Properties predicted by machine learning for known or invented materials (not first-principles results):

film of LaPt5 on Si(111); ML-r2SCAN with HSE06 band edges (remark: this method failed a lab check); Schottky barrier Φn: 0.68 eV
monolayer α-In2Se3 (tetrahedral In down) on TiC(100); ML-r2SCAN+rVV10 with HSE06 band edges (remark: this method failed a lab check); Schottky barrier Φn: 0.55 eV